Surrogate-model predictions

Q: What does ML-predicted r2SCAN+rVV10 give for CdS(100) (F$\bar{4}$3m) with a TiGa$_3$(001) (I4/mmm) overlayer (remark: this method failed a lab check: work of separation)?
A: The W$_{sep}$ is 1.78 J/m².

Q: What does ML-predicted r2SCAN+rVV10 give for YSe(100) (Fm$\bar{3}$m) with a TiN(100) (Fm$\bar{3}$m) overlayer?
A: The W$_{sep}$ is 1.02 J/m².